Machine-learning estimates, not calculations

Q: What does estimated HSE06 give for Mg migration by the interstitial mechanism in ZrO2 [P42/nmc] (tetragonal, charge +2)?
A: The hopping barrier for long-range diffusion is 1.5 eV.

Task: estimate the ML-r2SCAN result for the C interstitial in the +4 charge state in θ-Al2O3.
Answer: diffusion barrier 1.67 eV

Task: estimate the ML-estimated r2SCAN result for hafnium migration by the interstitial mechanism in SiC [F-43m] (3C, charge 0).
Answer: energy barrier for diffusion (excluding formation) 1.74 eV